P63/mmc Tl(10-10) on Cmc21 Si2N2O(110) / ML-r2SCAN+rVV10 (remark: this method failed a lab check) / work of separation 1.0 J/m^2
trigonal SiO2(10-10) deposited on CuAu(001) / ML-r2SCAN+rVV10 (remark: this method failed a lab check) / work of separation 2.6 J/m^2
Pt(111) deposited on GaP(110) / ML-r2SCAN+rVV10 (remark: this method failed a lab check) / work of separation 2.8 J/m^2
SrPd5(10-10) deposited on AgScSe2(10-14) / ML-r2SCAN+rVV10 (remark: this method failed a lab check) / work of separation 1.9 J/m^2